Formula & Functional & Unrelaxed work of separation W$_{sep}$ [J/m²] \\
\hline
ZrS$_{3}$ monolayer supported on Ir(100) & ML-r2SCAN+rVV10 & 3.2 \\
GaS monolayer supported on As(0001) & ML-r2SCAN+rVV10 & 0.2 \\
monolayer HfSe2 on Ti3C2Cl2 & ML-r2SCAN+rVV10 & 0.2 \\
SnS$_{2}$ monolayer supported on Ni(100) & ML-r2SCAN+rVV10 & 5.7 \\